Within ML-HSE06 on a learned potential's paths, O hopping between interstitial positions in NiBi2O4 (space group No. 130) (ion charge: -2, path: the easiest) is found to have an activation energy for migration of 0.84 eV.
Mo6ThTe2S6 (space group No. 148) (temperature: 300) was studied in ML-DFT (r2SCAN), where its average lattice thermal conductivity κ_L at 300 K without isotope scattering (Boltzmann transport equation, r2SCAN) equals 3.17 W m-1 K-1.